LaMgCuGa (F-43m) was studied in ML-r2SCAN, where its ΔEf equals -0.29 eV atom⁻¹.